Surrogate-model predictions (not calculations)

## Hf₂(CN₂)N₂ (space group P3̄m1), missing N atom (VN)
ML-r2SCAN with HSE06 band edges results
remark: further charges may be stable
ε(0/+) − Ev: 3.26 eV